# Values estimated by a neural network for materials that may not exist

[ML-r2SCAN] Al3AuO3P4S9 in R-3, No. 148: electron polaron binding = 86 meV
[ML-r2SCAN] GeS4Sn2 in Cm, No. 8: electron polaron binding = 37 meV
[ML-r2SCAN] As2O9Zr2 in Cmce, No. 64: electron polaron binding = 295 meV
[ML-r2SCAN] Ag7Br11LaNa in I4_1/amd, No. 141: electron polaron binding = 37 meV
[ML-r2SCAN+rVV10 and r2SCAN] CdIn2S2Se2 in R-3m, No. 166: electron polaron binding = 13 meV
[ML-r2SCAN] H3MgN2Rb in Pnma, No. 62: electron polaron binding = 107 meV
[ML-r2SCAN+rVV10 and r2SCAN] ClSb2Se2Te2Tl in C2/m, No. 12: electron polaron binding = 13 meV
[ML-r2SCAN] Ca5N2Te2 in C2/m: electron polaron binding = 53 meV
[ML-r2SCAN+rVV10 and r2SCAN] Al2BIn2S5 in P-1, No. 2: electron polaron binding = 43 meV
[ML-r2SCAN+rVV10 and r2SCAN] BiOF in P4/nmm: electron polaron binding = 122 meV
[ML-r2SCAN] F4H4HgKN in Pna2_1, No. 33: electron polaron binding = 184 meV
[ML-r2SCAN] As2Ge in Pnnm, No. 58: electron polaron binding = 2 meV
[ML-r2SCAN+rVV10 and r2SCAN] Rb2BiSeBrCl2 in P-3m1: electron polaron binding = 58 meV
[ML-r2SCAN] BaYKO3 in P21/m: electron polaron binding = 160 meV
[ML-r2SCAN+rVV10 and r2SCAN] Mg4Se5Zn in R3m, No. 160: electron polaron binding = 26 meV
[ML-r2SCAN] BaCrHfO6 in Pbcm, No. 57: electron polaron binding = 283 meV
[ML-r2SCAN] BaLaGa3O7 in Cmm2: electron polaron binding = 115 meV
[ML-r2SCAN+rVV10 and r2SCAN] LiGaSb2Se6 in P-31c: electron polaron binding = 16 meV
[ML-r2SCAN+rVV10 and r2SCAN] CaF2O6S2 in P-3, No. 147: electron polaron binding = 176 meV
[ML-r2SCAN] InO(OH) in P3m1: electron polaron binding = 88 meV
[ML-r2SCAN+rVV10 and r2SCAN] Br6CaSn2 in C2/m, No. 12: electron polaron binding = 69 meV
[ML-r2SCAN] O4STeTl4 in P2_13, No. 198: electron polaron binding = 50 meV
[ML-r2SCAN+rVV10 and r2SCAN] PaTe4Tl3 in Cmmm, No. 65: electron polaron binding = 35 meV
[ML-r2SCAN+rVV10 and r2SCAN] MgS2Sc2Se2 in R-3m, No. 166: electron polaron binding = 61 meV